Predictions of a model fitted to DFT for materials that may not exist

Calculations on C16H12ClFN2 [P1] with ML-r²SCAN + spin-orbit coupling yield a valence-band linear Rashba/Dresselhaus spin-splitting coefficient of 0.066 eV Å.
With ML-r²SCAN + spin-orbit coupling, we obtain for Cs2AgIn3F12 [R-3m] a valence-band linear Rashba/Dresselhaus spin-splitting coefficient of 0.000 eV Å.
Calculations on Cs2KRb2NaBr6 [P-1] with ML-r²SCAN + spin-orbit coupling yield a valence-band linear Rashba/Dresselhaus spin-splitting coefficient of 0.000 eV Å.
Calculations on Bi2CdO4 [P42/mbc] with ML-r²SCAN + spin-orbit coupling yield a valence-band linear Rashba/Dresselhaus spin-splitting coefficient of 0.000 eV Å.
With ML-r²SCAN + spin-orbit coupling, we obtain for La2SiBr2 [P-3m1] a valence-band linear Rashba/Dresselhaus spin-splitting coefficient of 0.000 eV Å.
With ML-r²SCAN + spin-orbit coupling, we obtain for Sc2Po2O5Se2 [I4/mmm] a valence-band linear Rashba/Dresselhaus spin-splitting coefficient of 0.000 eV Å.
Calculations on CsAg3PbO4 [P-1] with ML-r²SCAN + spin-orbit coupling yield a valence-band linear Rashba/Dresselhaus spin-splitting coefficient of 0.000 eV Å.
Calculations on Cs2PS5 [P-1] with ML-r²SCAN + spin-orbit coupling yield a valence-band linear Rashba/Dresselhaus spin-splitting coefficient of 0.000 eV Å.
Calculations on Pb(HF)2(PF6)2 [P-1] with ML-r²SCAN + spin-orbit coupling yield a valence-band linear Rashba/Dresselhaus spin-splitting coefficient of 0.000 eV Å.
Calculations on C10H4Br5NO2S [P-1] with ML-r²SCAN + spin-orbit coupling yield a valence-band linear Rashba/Dresselhaus spin-splitting coefficient of 0.000 eV Å.
Calculations on AlO(NO3) [Cmcm] with ML-r²SCAN + spin-orbit coupling yield a valence-band linear Rashba/Dresselhaus spin-splitting coefficient of 0.000 eV Å.
With ML-r²SCAN + spin-orbit coupling, we obtain for Rb2NbVO6 [P-1] a valence-band linear Rashba/Dresselhaus spin-splitting coefficient of 0.000 eV Å.
Calculations on C16H28O2S2Pt4 [P-1] with ML-r²SCAN + spin-orbit coupling yield a valence-band linear Rashba/Dresselhaus spin-splitting coefficient of 0.000 eV Å.
Calculations on Ra2BaF6 [Immm] with ML-r²SCAN + spin-orbit coupling yield a valence-band linear Rashba/Dresselhaus spin-splitting coefficient of 0.000 eV Å.
With ML-r²SCAN + spin-orbit coupling, we obtain for Pb3HfO8 [P2/c] a valence-band linear Rashba/Dresselhaus spin-splitting coefficient of 0.000 eV Å.
With ML-r²SCAN + spin-orbit coupling, we obtain for K2CaZnF6 [P4/mmm] a valence-band linear Rashba/Dresselhaus spin-splitting coefficient of 0.000 eV Å.
Calculations on CsNa3SnO4 [P-1] with ML-r²SCAN + spin-orbit coupling yield a valence-band linear Rashba/Dresselhaus spin-splitting coefficient of 0.000 eV Å.
With ML-r²SCAN + spin-orbit coupling, we obtain for Cs3Tl(SeO4)2 [P-3m1] a valence-band linear Rashba/Dresselhaus spin-splitting coefficient of 0.000 eV Å.
Calculations on C8H8Mg2N4O5S [P-1] with ML-r²SCAN + spin-orbit coupling yield a valence-band linear Rashba/Dresselhaus spin-splitting coefficient of 0.000 eV Å.
With ML-r²SCAN + spin-orbit coupling, we obtain for K4B9Se9 [P-1] a valence-band linear Rashba/Dresselhaus spin-splitting coefficient of 0.000 eV Å.
With ML-r²SCAN + spin-orbit coupling, we obtain for Ac2O2Se [P-3m1] a valence-band linear Rashba/Dresselhaus spin-splitting coefficient of 0.000 eV Å.
Calculations on RbK2AgTe2 [Pnnm] with ML-r²SCAN + spin-orbit coupling yield a valence-band linear Rashba/Dresselhaus spin-splitting coefficient of 0.000 eV Å.
With ML-r²SCAN + spin-orbit coupling, we obtain for Mg3Zr2O5F4 [I4/mmm] a valence-band linear Rashba/Dresselhaus spin-splitting coefficient of 0.000 eV Å.
With ML-r²SCAN + spin-orbit coupling, we obtain for HfCuF6 [C2/m] a valence-band linear Rashba/Dresselhaus spin-splitting coefficient of 0.000 eV Å.